Estimates, from a fitted model

# ML-estimated Young's modulus [GPa]; ML-estimated melting point [K]
Fe4ScTm is 145 1544
cubic SrNbZrN (Fm-3m, no. 225) is 131 1851
GaZn3O is 71 731
Ru0.95Mn0.05 is 453 2328
sodium nickel phosphate is 123 1481
In2Ti8H2N7 is 245 1907
OS is 16.5 289
promethium(III) sulfide is 98 2032
Au0.85Rh0.15 is 97 1207
Cr0.24Pd0.76 is 176 1642
Ru60Li4 is 401 2224
Y0.02Zr0.98O1.971 is 236 2734
Fe0.9Ni0.1 is 182 1644
CoGe2 (P6/mmm) is 179 1173
Cu2Ga0.04Ge0.96Se3 is 56 982
cubic Ti0.585Mo0.065Ta0.11V0.24C (Fm-3m, no. 225) is 467 2828
H2Hf3O2N3 is 226 1848
SnS0.1Te0.9 is 56 976
trigonal MgLi2O2 (P-3m1, no. 164) is 204 1836
Cr8N is 291 1792
Ti4ZrP4Li is 207 2225
HfZn2O7 is 131 1388
CeSi3 is 150 1719
DyO4 is 94 1203
monoclinic Lu2Gd2Dy2Si6O21 (C2/m, no. 12) is 167 2104
V12Al is 129 1797
C0.79Al0.21N is 71 890
Ti5.009Ge2.74Ga0.0251Al0.2259 is 202 2073
GaTiNb is 186 1796
cobalt(III) selenide is 117 1162
Zn13Ti is 126 933
Ni4Cd9.51Al2.49 is 107 959